Machine-learning estimates (not calculations).

| Compound | Space group | Method | Result |
|---|---|---|---|
| Hf8Zr6Ti3Cd3C11 | C2, #5 | ML-r2SCAN meta-GGA | ω_p 2.5 eV |
| CaBiCr2O6 | Pmn2_1, #31 | ML-r2SCAN+U | ω_p 1.3 eV |
| Al3Sc2Ga9 | Immm | ML-r2SCAN meta-GGA | ω_p 5.2 eV |
| Ba4Zn2Al | R-3m, #166 | ML-r2SCAN meta-GGA | ω_p 2.5 eV |
| Mo3Ir | Fd-3m, #227 | ML-r2SCAN, from the Fermi surface | ⟨ω_p⟩ 5.0 eV |
| Sc2Al2VNi3P7 | R-3m | ML-r2SCAN meta-GGA | ω_p 2.3 eV |
| Li4EuN2 | I4_1/amd, #141 | ML-r2SCAN meta-GGA | ω_p 0.7 eV |
| Mg42Zr2Ti3Al4Cu | Pmmm, #47 | ML-r2SCAN meta-GGA | ω_p 2.6 eV |